Estimated by a model fitted to DFT

silicon, extra, interstitial C atom paired with a Cu interstitial by surrogate HSE06 => pair binding energy (C_i(0) + Cu_i(+1) → C_i–Cu_i(+1)) 0.81 eV
rutile GeO2, Al_Ge-Co_i pair by estimated HSE06 => binding energy when E_F lies at mid-gap 1.1 eV